Estimates, from a fitted model

Columns: ML-estimated energy gap [eV]; ML-estimated average volume per atom [Å³]; ML-estimated indentation hardness [HV]; ML-estimated bulk modulus K [gigapascals]
Fe3As0.01P0.99O7 = 2.61 11.52 776 150
Mn₀.₉₆Fe₀.₀₄F₂ (manganese iron fluoride) [P4₂/mnm, No. 136] = 8.57 13.06 260 90
Yb₀.₂₈Tm₀.₇₂CeS₃ (ytterbium thulium cerium sulfide) = 1.34 23.1 320 79
Tl₀.₈In₀.₈Sn₀.₂S₂ (thallium indium tin sulfide) = 2.25 25.5 100 29
Al₄Se₃ (aluminum selenide) = 1.59 22.5 300 45
GaRh₄S₈ (gallium rhodium sulfide) [F4̄3m, No. 216] = 0.93 16.72 774 130
K₂TaCuS₄ (potassium tantalum copper sulfide) = 2.93 26.5 140 20
ordered LaIn₀.₅Al₀.₅P₂ = 1.20 23.5 528 72
Na₀.₁Ti₀.₉O₂ (sodium titanium oxide) = 3.25 11.84 800 150
FePbO3 = 1.44 11.98 577 130
Ru0.6Hf0.4Se2 [Pa-3] = 0.65 20.2 380 74
S₂Pb = 1.08 23.6 160 56
Mn₀.₁Hg₀.₉TiS₃ (manganese mercury titanium sulfide) = 1.11 21.1 160 50
AlTi₄S₈ (aluminum titanium sulfide) = 0.37 18.50 470 90
As₁.₉₄PtGe₀.₀₆ = 0.57 17.79 1100 200
BeCN₂ [Pmc2₁, No. 26] = 5.16 8.97 1100 120
Cd₀.₂Ga₀.₇Sb₀.₈Te₀.₃ = 0.69 30.0 320 52
Cd₀.₇₄Hg₀.₂₆Se (cadmium mercury selenide) = 0.94 28.2 78 51
TbCrSe3 = 0.63 21.1 350 80
Kr₀.₉₈Tb₀.₀₂ = 10.85 46.0 27 3.8
NaFe₆MoPO₁₅ = 1.99 11.78 742 130
Li₂.₁₆As₀.₅Se₀.₈₄ = 1.96 17.81 270 32
Ru₀.₉₇Ir₀.₀₃Se₂ (ruthenium iridium selenide) = 0.84 17.34 1200 160
Cs₂SnP₂S₆ = 2.78 29.2 100 15